Neural-network predictions for possibly hypothetical materials (not first-principles results):

compound, symmetry, case, method, remark, (1+/0) donor level above the valence band [eV]
La3CuSiSe7, "P63, #173", Mg_Cu, ML-DD-RSH-CAM, further charges may be stable, 2.63
Sc6Mn2InN9, "C2/m, #12", C_N, ML-HSE06 hybrid DFT, further charges may be stable, 0.16
BaZn2O3, "Immm, #71", Tm_Zn, ML-r2SCAN with HSE06 band edges, further charges may be stable; 4f levels left out, 3.13
Y3CuO6, "P-1, #2", Ni_Y, ML-HSE06 hybrid DFT, further charges may be stable, 0.21
SnS2, P21/c, Sn vacancy, ML-r2SCAN+rVV10 with HSE06 band edges, further charges may be stable, 0.95
Zr3N4, "I-43d, #220", Al_Zr, ML-r2SCAN with HSE06 band edges, further charges may be stable, 0.01
ZnTiN2, "P3m1, #156", V_N, ML-r2SCAN with HSE06 band edges, further charges may be stable, 2.01
KHAs2O6, P21/c, Mo on H's site, ML-DD-RSH-CAM, further charges may be stable, 5.59
MgZrIrIn, "F-43m, #216", Sn_In, ML-HSE06 hybrid DFT, further charges may be stable, 1.11
ZnInGeP3, "Cm, #8", V_P, ML-HSE06 hybrid DFT, further charges may be stable, 0.47
Mg2Mo3O8, P63mc, Mo on Mg's site, ML-HSE06 hybrid DFT, further charges may be stable, 2.25
BaTe, "Fm-3m, #225", Li_i, ML-r2SCAN+rVV10 with HSE06 band edges, further charges may be stable, 2.28